Values estimated by a neural network for materials that may not exist (not calculations):

With ML-hybrid DFT (HSE06), we obtain for Y3Mg3Co in Fd-3m a predicted energy gap of 0.00 eV.